Neither calculated nor measured, every value below is a machine-learned model's estimate of what the named method would find. Some random noise has been added.

Question: For Zn at an interstitial site at the plane of contact between Y3Si5 (AlB2 type with ordered vacancies) and SiGe(110) (remark: an idealized interface), what is the solute segregation energy (energy with the dopant at its preferred interface site less that with it in the semiconductor) in ML-predicted r2SCAN? Answer: about -2.3 eV.
Result for interstitial Cr at the plane of contact between aluminum and SiGe(110) (remark: an idealized interface), ML-predicted r2SCAN level, dopant segregation energy: -2.1 eV.
For Ge on a host lattice site sitting between the HfIr3 film and the silicon(001) surface (remark: an idealized interface), the ML-predicted r2SCAN bulk-to-interface transfer energy (dopant energy at the best interface site minus that in the semiconductor) is about 0.0 eV.
ML-predicted r2SCAN predicts the best-site segregation energy for the Zn_Si substitutional defect where TaRu meets SiGe(001) (remark: an idealized interface) to be -1.2 eV.
Checked the ML-predicted r2SCAN dopant segregation energy for the VNi3 (relaxed from COD 1537762)/silicon(110) heterointerface hosting one Sb atom in place of a host Si atom (remark: an idealized interface) and got -0.9 eV.
For the segregation energy (dopant energy at the best interface site minus that inside the semiconductor) for a single C atom replacing Si at the boundary between silicon(110) and a film of lanthanum (fcc) (remark: an idealized interface), the ML-predicted r2SCAN value is -1.06 eV.
For the segregation energy (final minus initial energy as the dopant leaves the semiconductor interior for the best interface site) for the Ru_i defect at the buried interface of cobalt monosilicide-covered silicon(111) (remark: an idealized interface), the ML-predicted r2SCAN value is -2.3 eV.
ML-predicted r2SCAN predicts the segregation energy (energy change on moving the dopant from inside the semiconductor to its most stable interface site) for an interstitial S atom at the plane of contact between zinc (hcp) and silicon(110) (remark: an idealized interface) to be -3.63 eV.
The segregation energy (energy change on moving the dopant from inside the semiconductor to its most stable interface site) that ML-predicted r2SCAN assigns to the a-SnO2/silicon(001) interface with an interstitial Al atom (remark: an idealized interface; a learned potential made the glass) is -5.39 eV.
As for Zn on a host lattice site placed at the Ni3Ge (Cu3Au type)-on-germanium(001) interface (remark: an idealized interface), the segregation energy (minimum dopant energy over interface sites minus its energy within the semiconductor) with ML-predicted r2SCAN comes out at -0.8 eV.
Method: ML-predicted r2SCAN; property: segregation energy (minimum dopant energy over interface sites minus its energy within the semiconductor); structure: an extra Mo atom between lattice sites in the interfacial region of zirconium monogermanide/silicon(001) (remark: an idealized interface); value: -2.5 eV.
According to ML-predicted r2SCAN, the best-site segregation energy for the nickel monosilicide (MnP type)/SiGe(110) interface with one Li atom in an interstitial position (remark: an idealized interface) equals -0.61 eV.
Based on ML-predicted r2SCAN, the bulk-to-interface segregation energy for a single Sn atom replacing Si located at the SiGe(001)/antimony boundary (remark: an idealized interface) is estimated at -0.7 eV.
Based on ML-predicted r2SCAN, the segregation energy (final minus initial energy as the dopant leaves the semiconductor interior for the best interface site) for Ga substituting for Si where platinum meets silicon(111) (remark: an idealized interface) is estimated at about -1.2 eV.
The ML-predicted r2SCAN functional places the interfacial dopant segregation energy for an interstitial Hf atom in the interfacial region of osmium/silicon(111) (remark: an idealized interface) at about -3.2 eV.
Q: What is the ML-predicted r2SCAN segregation energy (best interface site versus semiconductor bulk, negative values favour pile-up) for P on a host lattice site at the interface between FeCo2Si and silicon(110) (remark: an idealized interface)? A: about -0.9 eV.
Our ML-predicted r2SCAN estimate of the dopant segregation energy (positive if the dopant prefers the semiconductor interior to every interface site) for one Li atom in an interstitial position at the boundary between silicon(001) and a film of trichromium silicide (remark: an idealized interface) is -0.80 eV.
